According to ML-r2SCAN+rVV10, the Ti2AlN (0001)/NbB2 (10-11) interface, lattice match 2 (remark: this method failed a lab check) has a work of separation per unit area of 4.83 J/m2.
At the ML-r2SCAN+rVV10 level, the Ho (0001)/AlGaAs2 (112) [zincblende (110)] interface (remark: this method failed a lab check) shows a work of separation per unit area of 2.36 J/m2.
At the ML-r2SCAN+rVV10 level, F-43m BP(110) on P63/mmc MoSe2(0001) (remark: this method failed a lab check) shows a work of separation per unit area of 0.31 J/m2.
At the ML-r2SCAN+rVV10 level, C2/m As2Te3(201) on Fm-3m RbF(100) (remark: this method failed a lab check) shows a work of separation per unit area of 0.17 J/m2.
According to ML-r2SCAN+rVV10, C2/m BaBiO3(010) on C2/m Ga4GeO8(001) (remark: this method failed a lab check) has a work of separation per unit area of 1.73 J/m2.
At the ML-r2SCAN+rVV10 level, R-3m PtCoO2(01-12) on I-42d AgInS2(110) (remark: this method failed a lab check) shows a work of separation per unit area of 1.04 J/m2.
According to ML-r2SCAN+rVV10, the Pb (110)/CuRhO2 (10-14) interface, lattice match 2 (remark: this method failed a lab check) has a work of separation per unit area of 1.72 J/m2.
According to ML-r2SCAN+rVV10, the monoclinic Ga2O3 (100)/GeAsSe (001) interface (remark: this method failed a lab check) has a work of separation per unit area of 0.36 J/m2.
At the ML-r2SCAN+rVV10 level, P-3m1 MgI2(0001) on F-43m CdSe(100) (remark: this method failed a lab check) shows a work of separation per unit area of 0.24 J/m2.
At the ML-r2SCAN+rVV10 level, Fm-3m GdSb(100) on P4/mmm TaRu(111), fit 2 (remark: this method failed a lab check) shows a work of separation per unit area of 2.66 J/m2.
At the ML-r2SCAN+rVV10 level, the BaAg2 (011)/MnPt (001) interface, lattice match 4 (remark: this method failed a lab check) shows a work of separation per unit area of 2.22 J/m2.
At the ML-r2SCAN+rVV10 level, the Na2Te (110)/AlSb (110) interface (remark: this method failed a lab check) shows a work of separation per unit area of 0.65 J/m2.
According to ML-r2SCAN+rVV10, Fm-3m NaCl(100) on P4/nmm LaSF(001) (remark: this method failed a lab check) has a work of separation per unit area of 0.56 J/m2.
At the ML-r2SCAN+rVV10 level, the Zr5Al3C (10-10)/ZnSnP2 (110) interface (remark: this method failed a lab check) shows a work of separation per unit area of 2.30 J/m2.
At the ML-r2SCAN+rVV10 level, the NiSi3P4 (102)/CuAlSe2 (110) interface, lattice match 2 (remark: this method failed a lab check) shows a work of separation per unit area of 1.37 J/m2.
At the ML-r2SCAN+rVV10 level, P4/mmm Sr2Nb5O9(001) on R-3m RbPrSe2(10-14) (remark: this method failed a lab check) shows a work of separation per unit area of 0.90 J/m2.